Approximate values from a learned model for known or invented materials (not first-principles results):

| Compound | Symmetry | Case | Theory | Remark | Result |
|---|---|---|---|---|---|
| CdZn3Te4 | P-43m | Cd on Zn's site, in the growth that favours it most | ML-r²SCAN+rVV10 with HSE06 band edges | further charges may be stable | formation energy with Fermi level in mid gap 0.01 eV |
| Na2BeGeS4 | I-4 | W on Be's site, in the growth that favours it most | ML-r²SCAN with HSE06 band edges | further charges may be stable | formation energy with Fermi level in mid gap 2.83 eV |
| Be2AlGeSiN5 | Cc, No. 9 | Pt at the Si position | an ML model of the study of a defect (r²SCAN, against HSE06's band edges, with one trapped carrier's self-interaction removed) | further charges may be stable | defect's formation energy in mid-gap, under the growth that favours it 7.01 eV |
| SrCuSeF | P4/nmm, No. 129 | Br at the Se position, in the growth that favours it most | ML-r²SCAN with HSE06 band edges | further charges may be stable | formation energy with Fermi level in mid gap 1.69 eV |
| AgCrSnS3 | Cmcm, No. 63 | vacant S site, in the growth that favours it most | ML-r²SCAN+rVV10 with HSE06 band edges | further charges may be stable | formation energy with Fermi level in mid gap 1.50 eV |
| ThO2 | P-3m1, No. 164 | Sc at the Th position, in the growth that favours it most | ML-r²SCAN+rVV10 with HSE06 band edges | further charges may be stable | formation energy with Fermi level in mid gap 0.42 eV |
| YSeF | P21/m, No. 11 | Mg at the Y position, in the growth that favours it most | ML-r²SCAN with HSE06 band edges | further charges may be stable | formation energy with Fermi level in mid gap 0.51 eV |
| Lu3BiS6 | Ia-3, No. 206 | Fe at the Lu position | an ML model of the study of a defect (r²SCAN, against HSE06's band edges) | further charges may be stable | defect's formation energy in mid-gap, under the growth that favours it 0.92 eV |
| Ba2Sr3As4 | P21/c, No. 14 | S at the As position, in the growth that favours it most | ML-r²SCAN+rVV10 with HSE06 band edges | further charges may be stable | formation energy with Fermi level in mid gap 0.38 eV |
| RhF3 | R-3c, No. 167 | Te at the F position, in the growth that favours it most | ML-r²SCAN with HSE06 band edges | further charges may be stable | formation energy with Fermi level in mid gap 2.22 eV |
| TiSnO4 | Cmmm, No. 65 | Ta at the Ti position | an ML model of the study of a defect (r²SCAN, against HSE06's band edges) | further charges may be stable | defect's formation energy in mid-gap, under the growth that favours it -1.01 eV |
| TiS3 | P21/m, No. 11 | Ni interstitial | an ML model of the study of a defect (r²SCAN+rVV10, against HSE06's band edges) | further charges may be stable | defect's formation energy in mid-gap, under the growth that favours it 1.12 eV |
| BaGeSi3O9 | P-6c2, No. 188 | Zn at the Ge position, in the growth that favours it most | ML-r²SCAN with HSE06 band edges | further charges may be stable | formation energy with Fermi level in mid gap 1.34 eV |
| Ca2SbN3 | Cmc21 | interstitial H | an ML model of the study of a defect (r²SCAN, against HSE06's band edges) | further charges may be stable | defect's formation energy in mid-gap, under the growth that favours it 0.31 eV |
| chalcopyrite LiAlTe2 | - | Y at the Al position, in the growth that favours it most | ML-r²SCAN+rVV10 with HSE06 band edges | further charges may be stable | formation energy with Fermi level in mid gap 1.32 eV |
| Be3Se2S | Cc, No. 9 | S antisite on the Be site, in the growth that favours it most | ML-r²SCAN with HSE06 band edges | further charges may be stable | formation energy with Fermi level in mid gap 3.40 eV |
| BaAl(BO3)F2 | P-62c, No. 190 | vanadium at the Al position, in the growth that favours it most | ML-r²SCAN with HSE06 band edges | further charges may be stable | formation energy with Fermi level in mid gap 0.78 eV |
| CdZnO2 | Pna21 | interstitial Ni, in the growth that favours it most | ML-r²SCAN with HSE06 band edges | further charges may be stable | formation energy with Fermi level in mid gap 0.47 eV |
| MgCdS2 | Pmc21, No. 26 | Ce at the Cd position, in the growth that favours it most | ML-r²SCAN with HSE06 band edges | further charges may be stable | formation energy with Fermi level in mid gap 0.77 eV |
| Ca2As2O7 | C2/c, No. 15 | Ca antisite on the As site, in the growth that favours it most | ML-r²SCAN with HSE06 band edges | further charges may be stable | formation energy with Fermi level in mid gap 4.79 eV |
| Zn3SiO4(O2) | C2221 | interstitial H, in the growth that favours it most | ML-r²SCAN with HSE06 band edges | further charges may be stable | formation energy with Fermi level in mid gap 0.52 eV |
| Cu2MgGeTe4 | I-42m, No. 121 | Li at the Mg position, in the growth that favours it most | ML-r²SCAN+rVV10 with HSE06 band edges | further charges may be stable | formation energy with Fermi level in mid gap 0.03 eV |
| K3Na(SeS)(CO3) | P31m, No. 157 | vacant C site, in the growth that favours it most | ML-r²SCAN with HSE06 band edges | further charges may be stable | formation energy with Fermi level in mid gap 2.06 eV |
| Zn2TeSe | Cm, No. 8 | Te self-interstitial, in the growth that favours it most | ML-r²SCAN with HSE06 band edges | further charges may be stable | formation energy with Fermi level in mid gap 2.79 eV |